Formula; Symmetry; Method; Result
Pt5SiBi; P4/mmm; ML-r²SCAN; minimum unscreened plasma energy over polarizations 3.5 eV
Cu2Ni20Ag3Sb5; P3m1; ML-r²SCAN; average interband ε₂ between 800 and 2500 nm 51